Surrogate-model predictions

| formula | space group | case | functional | remark | result |
|---|---|---|---|---|---|
| alpha-quartz SiO2 | P3221 | interstitial Li next to interstitial Na | ML-HSE06 | - | binding energy of the neutral pair 3.48 eV |
| hexagonal GeO2 | - | Ti_Ge-Y_Ge complex | ML-HSE06 | shallow levels aren't counted | charge transition level (0/-1) below the conduction band minimum 3.4 eV |
| germanium | - | complex of Zn in place of one Ge atom and Zn substituting for Ge | surrogate HSE06 | - | reaction energy gain for Zn_Ge(-2) + Zn_Ge(-2) + 3 h⁺ → Zn_Ge–Zn_Ge(-1) -0.11 eV |
| β-Si3N4 | - | N monovacancy and a vacancy left by a missing N atom side by side | surrogate HSE06 | - | defect-pair binding energy for v_N(-2) + v_N(-1) → v_N–v_N(-3) 0.6 eV |